BiIrS in P213, N on S's site by ML-HSE (remark: further charges may be stable) -> transition level above valence band (0/-1) 0.62 eV
melt-quenched amorphous Hf0.82Mg0.11Al0.07O1.467N0.259 by ML-r2SCAN+rVV10 (remark: a learned potential made the glass) -> formation energy -3.32 eV/atom
NiZn on diamond(111) by ML-r2SCAN with HSE06 band edges (remark: this method failed a lab check) -> electron barrier 4.27 eV
monoclinic NiHf2O5 in Cc, temp. 300 K by ML-r2SCAN+U -> isotopically pure lattice thermal conductivity 5.8 W/(m K)
monoclinic Sc2HfZrIn4 in P2/m by ML-r²SCAN -> energy of formation -0.41 eV/atom
cubic Zn4TeS3 in P-43m, migration of the Zn vacancy, ion charge: 2, path: the easiest by ML-HSE06 on a learned potential's paths -> migration barrier 1.01 eV
orthorhombic CaRu2Zn10 in Cmcm by ML-r²SCAN -> plasma frequency 3.09 eV
melt-quenched amorphous Se86S14 by an ML model of a learned potential -> density 3.79 g/cm³
melt-quenched amorphous Nb27Sr12S61 by ML-r2SCAN with HSE06's shift (remark: a learned potential made the glass; this method failed a lab check) -> estimated Tauc gap 2.33 eV
monoclinic Sc10NbC2N6 in C2/m by ML-r²SCAN -> plasma frequency 2.56 eV
amorphous H56Ni21N13Si10 at 2.080 g/cm³ by ML-r2SCAN+rVV10 (remark: a learned potential made the glass) -> formation energy -0.16 eV/atom
monoclinic K2LaGdY2H14 in Cc by ML-HSE -> energy of formation -0.49 eV/atom